Estimated by a model fitted to DFT

According to ML-estimated HSE06, the Si_Ga-W_Ga complex in zinc-blende GaAs (F-43m) has a neutral binding energy of 0.4 eV.
According to ML-estimated HSE06, Y occupying one Ge site immediately neighbouring Be on the Ge sublattice in rutile GeO2 (remark: shallow levels aren't counted) has a ε(0/-1) referenced to the valence band edge of 0.99 eV.
According to ML-HSE06, the F_O substitutional defect in the first coordination shell of the Fe_i defect in monoclinic ZrO2 has a complex binding energy, F_O(+1) + Fe_i(+2) → F_O–Fe_i(+3) of -0.36 eV.
At the ML-HSE06 level, Sr occupying one La site directly beside B at a site normally held by La in rhombohedral LaAlO3 shows a binding energy associated with B_La(0) + Sr_La(-1) → B_La–Sr_La(-1) of 0.21 eV.
At the ML-predicted r2SCAN level, Sn_i carrying total charge 0 in ZnO (wurtzite) shows an energy barrier for diffusion (excluding formation) of 0.85 eV.
According to ML-estimated HSE06, the P_Si-Li_i complex in silicon has a neutral complex dissociation energy of -0.01 eV.
According to estimated HSE06, W on the Sn site next to Y at a Sn site in litharge-type SnO (remark: shallow levels aren't counted) has a transition level above valence band (+3/+2) of 0.24 eV.
At the ML-estimated HSE06 level, a complex of the Pd_Si substitutional defect and H occupying one Si site at nearest-neighbour separation in 4H-SiC (P63mc) (remark: shallow levels aren't counted) shows a thermodynamic charge transition level (-2/-3) from the valence band of 2.24 eV.
At the ML-HSE06 level, a complex of a Ti_Al substitution and a hydrogen atom at an interstitial site in 2H-AlN (remark: shallow levels aren't counted) shows a transition level above valence band (-1/-2) of 5.57 eV.
According to surrogate HSE06, the As_Hf-S_O pair in monoclinic HfO2 has a binding energy for As_Hf(-1) + S_O(0) → As_Hf–S_O(-1) of 1.16 eV.
At the ML-HSE06 level, Pt on Ge's site next to interstitial Cu in SiGe, ordered as zinc blende (the real alloy is random) (remark: shallow levels aren't counted) shows a location of ε(+1/0) above the valence band edge of 0.35 eV.
According to ML-HSE06, Re on the Si sublattice immediately neighbouring a single K atom replacing Si in sinoite (Si2N2O) has a neutral binding energy of 3.54 eV.
According to ML-r2SCAN, diffusing Br interstitials carrying total charge +1 in YF3 (Pnma) (orthorhombic) has a migration barrier of 0.88 eV.
According to ML-estimated HSE06, the Br_Te-Mn_Cd complex in zinc-blende CdTe has a binding energy in the neutral charge state of 0.89 eV.
According to ML-predicted HSE06, the 1NN complex of a single Be interstitial with Be on the Zr sublattice in zircon, ZrSiO4 has a binding energy (positive if they attract) (Be_Zr(0) + Be_i(+2) → Be_Zr–Be_i(+2)) of 1.49 eV.
According to ML-HSE06, boron on the silicon site next to sodium in place of one silicon atom in quartz (SiO2) (P3221) has a binding energy (positive if they attract) (B_Si(0) + Na_Si(+1) → B_Si–Na_Si(+1)) of 2.32 eV.
According to ML-predicted HSE06, one W atom in place of a host In atom adjacent to Zn on the In sublattice in zinc-blende InP (F-43m) has a defect-pair binding energy for W_In(+3) + Zn_In(-1) → W_In–Zn_In(+2) of 0.81 eV.
At the estimated HSE06 level, Cd on Zn's site next to Sn on Zn's site in zinc-blende ZnS shows a binding energy of the pair in charge state 0 of 0.19 eV.
At the estimated HSE06 level, F on O's site next to Ge on Ti's site in anatase TiO2 shows a binding energy of the neutral pair of 0.02 eV.
According to estimated HSE06, Re at a site normally held by Mo with a single Mn atom replacing Mo as its nearest neighbour in bulk 2H-MoS2 has a binding energy for Mn_Mo(-1) + Re_Mo(0) → Mn_Mo–Re_Mo(-1) of 0.06 eV.
According to surrogate HSE06, substitutional Sr on the Si site paired with B at a site normally held by Si at nearest-neighbour distance in hafnon, HfSiO4 (remark: shallow levels aren't counted) has an energy of the -1/-2 transition above the valence band top of 2.58 eV.
According to ML-estimated r2SCAN, the interstitial Mn atom in charge state +1 in germanium has a migration barrier of 0.34 eV.
At the ML-predicted r2SCAN level, Fe(Zn) diffusing via V(Zn) in the 0 charge state in ZnTe (zinc-blende) shows a migration energy of 1.36 eV.
At the estimated HSE06 level, the B_Ga-C_i complex in wurtzite GaN (P63mc) shows an energy gain upon B_Ga(0) + C_i(-1) → B_Ga–C_i(-1) of 1.58 eV.